Surrogate-model predictions for known or invented materials (not simulated directly)

[ML-r2SCAN+rVV10 with HSE06 band edges] P63/mmc NbSe2(0001) on I-42d AgInS2(101) (remark: this method failed a lab check): electron barrier = 0.8 eV
[ML-r2SCAN+rVV10 with HSE06 band edges] P6/mmm LaZn5(10-10) on P42/mnm TiO2(101) (remark: this method failed a lab check): electron barrier = 0.4 eV
[ML-r2SCAN+rVV10 with HSE06 band edges] P2_12_12_1 GeF2(011) covered by Cmcm LaRh(010) (remark: this method failed a lab check): electron barrier = 2.0 eV
[ML-r2SCAN+rVV10 with HSE06 band edges] P-3m1 HfS2(0001) covered by Pm-3m ThTe(110) (remark: this method failed a lab check): electron barrier = 0.2 eV
[ML-r2SCAN+rVV10 with HSE06 band edges] Pm-3m Ca3SnO(100) covered by Fm-3m Rh(100) (remark: this method failed a lab check): electron barrier = 0.9 eV
[ML-r2SCAN+rVV10 with HSE06 band edges] P6_3/mmc BaAgSb(10-12) covered by Fm-3m LaMg3(100) (remark: this method failed a lab check): electron barrier = 0.3 eV
[ML-r2SCAN+rVV10 with HSE06 band edges] P-3m1 HfS2(0001) covered by Pm-3m MgAg(100) (remark: this method failed a lab check): electron barrier = 0.2 eV
[ML-r2SCAN+rVV10 with HSE06 band edges] Im-3m Ta(110) on R3c BiAlO3(11-20) (remark: this method failed a lab check): electron barrier = 0.8 eV
[ML-r2SCAN+rVV10 with HSE06 band edges] P63/mmc Zr2InN(0001) on Pmn21 Cu2HgSiS4(010) (remark: this method failed a lab check): electron barrier = 0.7 eV
[ML-r2SCAN+rVV10 with HSE06 band edges] Pnma CaSnO3(001) covered by Fm-3m Au(111) (remark: this method failed a lab check): electron barrier = 1.3 eV
[ML-r2SCAN+rVV10 with HSE06 band edges] R-3m GeSb2Te4(0001) covered by Pmmn TaNi3(001) (remark: this method failed a lab check): electron barrier = 0.0 eV
[ML-r2SCAN+rVV10 with HSE06 band edges] P6/mmm TaB2(0001) on 4H SiC(10-10) (remark: this method failed a lab check): electron barrier = 1.6 eV